Estimates, from a fitted model

The room-temperature ML-estimated band-gap energy of Cu$_{1.536}$Ag$_{0.384}$Zn$_{0.98}$Ge$_{0.18}$Si$_{0.85}$Se$_{4}$ (space group Pmn2$_{1}$, No. 31) is 2.04 eV.

At ambient conditions the ML-estimated band gap of Rb2Sr3S4 is 3.75 eV.

Example 2.3. Eu0.95Ba0.05Se has an ML-estimated energy gap of 2.20 electron volts.

Does anyone have the ML-estimated bandgap of SrZn$_{1.9}$Mn$_{0.1}$P$_{2}$ handy?
It's 1.56 electron-volts.

RT ML-estimated forbidden gap of ScS$_{2}$: 2.42 electronvolts